According to ML-HSE06+SOC, the junction between In0.0625Al0.0625Ga0.875Sb and GaSb (substrate: InP(001)) has a predicted band gap E_g of In0.0625Al0.0625Ga0.875Sb of 0.62 eV.
According to ML-HSE06+SOC, In0.25Ga0.75As/In0.5625Al0.4375As0.75P0.25 on InAs(001) has a predicted band gap E_g of In0.25Ga0.75As of 0.268 eV.
According to ML-HSE06+SOC, AlAs0.1875Sb0.8125/In0.5Al0.5As on InP(001) has a predicted band gap E_g of AlAs0.1875Sb0.8125 of 1.24 eV.
At the ML-HSE06+SOC level, Al0.0625Ga0.9375As0.5P0.5/GaAs0.75P0.25 on In0.75Ga0.25P(001) shows a predicted band gap E_g of Al0.0625Ga0.9375As0.5P0.5 of 1.38 eV.
According to ML-HSE06+SOC, the junction between AlGaAs (Al fraction 0.125) and In0.5Al0.125Ga0.375As (substrate: In0.375Al0.625As(001)) has a predicted band gap E_g of Al0.125Ga0.875As of 0.98 eV.
At the ML-HSE06+SOC level, the junction between GaSb and InGaSb (In fraction 0.0625) (substrate: InP(001)) shows a predicted band gap E_g of GaSb of 0.66 eV.
At the ML-HSE06+SOC level, GaSb/Al0.5625Ga0.4375As on GaAs(110) shows a predicted band gap E_g of GaSb of 0.335 eV.
At the ML-HSE06+SOC level, In0.5Al0.125Ga0.375As/In0.25Al0.3125Ga0.4375As on InP(001) shows a predicted band gap E_g of In0.5Al0.125Ga0.375As of 0.82 eV.
At the ML-HSE06+SOC level, the junction between InAs and In0.5Al0.4375Ga0.0625As (substrate: GaAs(001)) shows a predicted band gap E_g of InAs of 0.342 eV.
At the ML-HSE06+SOC level, the junction between GaAsSb (Sb fraction 0.625) and In0.25Al0.5625Ga0.1875As (substrate: InP(001)) shows a predicted band gap E_g of GaAs0.375Sb0.625 of 0.66 eV.
At the ML-HSE06+SOC level, MgS0.3125Se0.6875/Hg0.4375Mg0.5625Se on GaSb(110) shows a predicted band gap E_g of MgS0.3125Se0.6875 of 2.95 eV.
According to ML-HSE06+SOC, CdS0.375Se0.625/ZnSe0.25Te0.75 on GaSb(001) has a predicted band gap E_g of CdS0.375Se0.625 of 1.53 eV.
According to ML-HSE06+SOC, the junction between InAsSb (Sb fraction 0.0625) and AlGaSb (Al fraction 0.0625) (substrate: InAs(001)) has a predicted band gap E_g of InAs0.9375Sb0.0625 of 0.202 eV.
According to ML-HSE06+SOC, the junction between InGaSb (In fraction 0.625) and In0.25Al0.375Ga0.375As (substrate: InAs(001)) has a predicted band gap E_g of In0.625Ga0.375Sb of 0.203 eV.
At the ML-HSE06+SOC level, the junction between In0.5Al0.5As0.5Sb0.5 and In0.8125Al0.1875As0.875P0.125 (substrate: GaAs(001)) shows a predicted band gap E_g of In0.5Al0.5As0.5Sb0.5 of 0.79 eV.
At the ML-HSE06+SOC level, the junction between AlGaP (Al fraction 0.625) and In0.25Ga0.75As0.3125P0.6875 (substrate: In0.25Al0.75As(001)) shows a predicted band gap E_g of Al0.625Ga0.375P of 1.44 eV.
At the ML-HSE06+SOC level, the junction between InGaAs (In fraction 0.4375) and InAlSb (In fraction 0.375) (substrate: Sn(110)) shows a predicted band gap E_g of In0.4375Ga0.5625As of 0.126 eV.
At the ML-HSE06+SOC level, the junction between In0.8125Al0.1875As0.625P0.375 and InAsP (P fraction 0.125) (substrate: InP(110)) shows a predicted band gap E_g of In0.8125Al0.1875As0.625P0.375 of 1.12 eV.
According to ML-HSE06+SOC, the junction between AlAsSb (Sb fraction 0.625) and HgMgSe (Hg fraction 0.3125) (substrate: MgS0.0625Se0.9375(001)) has a predicted band gap E_g of AlAs0.375Sb0.625 of 1.43 eV.
According to ML-HSE06+SOC, the junction between InP and In0.4375Al0.4375Ga0.125As (substrate: GaAs(001)) has a predicted band gap E_g of InP of 1.41 eV.
According to ML-HSE06+SOC, CdTe/MgSe0.25Te0.75 on InAs(001) has a predicted band gap E_g of CdTe of 1.13 eV.
At the ML-HSE06+SOC level, the junction between AlAsP (P fraction 0.125) and In0.5625Al0.4375As0.375P0.625 (substrate: ZnS0.125Se0.875(001)) shows a predicted band gap E_g of AlAs0.875P0.125 of 1.97 eV.
At the ML-HSE06+SOC level, the junction between MgSSe (Se fraction 0.8125) and InAlP (In fraction 0.25) (substrate: GaAs(001)) shows a predicted band gap E_g of MgS0.1875Se0.8125 of 3.37 eV.
According to ML-HSE06+SOC, CdS0.125Te0.875/Cd0.625Mg0.375Se0.0625Te0.9375 on CdTe(001) has a predicted band gap E_g of CdS0.125Te0.875 of 1.14 eV.